# Approximate values from a learned model for materials that may not exist (not simulated directly)

We ran ML-RPBE on the (011) face of strontium dysprosium silicide (SrDy3Si4) (space group P2_1/m) and found that its O adsorption energy (RPBE) is -1.97 eV.

When the (110) face of Y2AlSn2 intermetallic (space group Immm) is calculated with an ML model of the study of adsorption in HSE06 (starting from r²SCAN's structures), the adsorption energy E_ads of OH calculated with the HSE06 hybrid functional is -1.68 eV.

We ran ML-RPBE on the (0001) surface of Hf3In4C6 (space group R-3m) and found that its *CO adsorption energy ΔE from RPBE is -0.05 eV.

When the (10-14) face of AsMo2Si (space group P6_3/mmc) is calculated with an ML model of the study of adsorption in HSE06 (starting from r²SCAN's structures), the hydrogen adsorption energy calculated with the HSE06 hybrid functional is -0.83 eV.